{"compound": "tetragonal La5AsS4", "space_group": "I4/mmm", "method": "ML-r²SCAN+rVV10", "mean sound speed [km/s]": 3.10}
{"compound": "orthorhombic YHfGe2", "space_group": "Cmcm", "method": "ML-r2SCAN meta-GGA", "mean sound speed [km/s]": 3.01}
{"compound": "monoclinic Ba3Ga7Sn3Ir6", "space_group": "C2/c", "method": "ML-r2SCAN meta-GGA", "mean sound speed [km/s]": 2.32}
{"compound": "monoclinic Ti3Zn2Sn4", "space_group": "C2/m", "method": "ML-r2SCAN meta-GGA", "mean sound speed [km/s]": 2.90}